Estimated by a model fitted to DFT

| compound | symmetry | system | method | migration barrier [eV] |
|---|---|---|---|---|
| Ag | Fm-3m | Nb migration by the vacancy mechanism, fcc, on Ag's site, paired with a vacancy of Ag | ML-estimated DFT-r2SCAN | 0.66 |
| zinc-blende InP | - | vacancy-mediated sodium diffusion on the indium sublattice, net charge -5 | ML-predicted DFT-r2SCAN | 1.73 |
| fluorite-type CaF2 | - | interstitial tin (Sn(i)) diffusion, net charge +4 | surrogate DFT-r2SCAN | 2.67 |
| monoclinic ZrO2 | - | interstitial lutetium (Lu(i)) diffusion, triply positive | estimated DFT-r2SCAN | 2.12 |
| β-Ga2O3 | - | interstitial molybdenum (Mo(i)) diffusion, net charge 0 | estimated DFT-HSE06 | 1 |
| tetragonal SrTiO3 | - | interstitial tellurium (Te(i)) diffusion, net charge +6 | ML-DFT-r2SCAN | 2.73 |
| corundum Al2O3 | - | interstitial silicon (Si(i)) diffusion, doubly negative | estimated DFT-r2SCAN | 1.97 |
| SiC | P63mc | Cu migration by the interstitial mechanism, 4H, charge 0 | estimated DFT-r2SCAN | 1.28 |
| GaSb | F-43m | Re migration by the vacancy mechanism, zinc-blende, on Ga's site, paired with a vacancy of Ga, charge +2 | ML-estimated DFT-r2SCAN | 1.9 |
| zinc-blende CdTe | - | interstitial tin (Sn(i)) diffusion, singly positive | estimated DFT-HSE06 | 0.79 |
| HfO2 | P21/c | Si migration by the interstitial mechanism, monoclinic, charge 0 | ML-DFT-r2SCAN | 2.15 |
| SnO | P4/nmm | S migration by the vacancy mechanism, tetragonal, on O's site, paired with a vacancy of O, charge 0 | ML-predicted DFT-r2SCAN | 2.05 |
| zinc-blende BAs | - | interstitial molybdenum (Mo(i)) diffusion, net charge 0 | ML-predicted DFT-r2SCAN | 2.59 |
| ZnS | F-43m | F migration by the interstitial mechanism, zinc-blende, charge -1 | ML-estimated DFT-r2SCAN | 1.16 |
| La2O3 | P-3m1 | Mg migration by the interstitial mechanism, hexagonal, charge 0 | ML-predicted DFT-r2SCAN | 0.97 |
| bixbyite Sc2O3 | - | interstitial fluorine (F(i)) diffusion, singly negative | ML-predicted DFT-r2SCAN | 1.68 |
| bixbyite In2O3 | - | vacancy-mediated tungsten diffusion on the indium sublattice, net charge 0 | ML-DFT-r2SCAN | 3.31 |
| C | Fd-3m | Nb migration by the vacancy mechanism, diamond-cubic, on C's site, paired with a vacancy of C, charge 0 | surrogate DFT-r2SCAN | 9.13 |
| zinc-blende ZnSe | - | interstitial nickel (Ni(i)) diffusion, doubly positive | ML-predicted DFT-r2SCAN | 0.73 |
| wurtzite BeO | - | vacancy-mediated germanium diffusion on the beryllium sublattice, doubly negative | ML-DFT-r2SCAN | 2.24 |
| orthorhombic YF3 | - | interstitial nitrogen (N(i)) diffusion, singly negative | estimated DFT-r2SCAN | 0.77 |
| diamond-cubic Ge | - | interstitial nickel (Ni(i)) diffusion, singly positive | ML-predicted DFT-r2SCAN | 0.14 |
| ordered zinc-blende In0.5Ga0.5As | - | interstitial molybdenum (Mo(i)) diffusion, triply positive | surrogate DFT-r2SCAN | 1.23 |
| AlN | P63mc | He migration by the interstitial mechanism, wurtzite, charge +2 | ML-DFT-r2SCAN | 1.75 |
| bixbyite Y2O3 | - | vacancy-mediated phosphorus diffusion on the oxygen sublattice, singly positive | surrogate DFT-r2SCAN | 1.95 |